Ca2Ce3Mg8Zn3Co6 in Pnma was studied in ML-r²SCAN, where its predicted band gap equals 0.0 eV.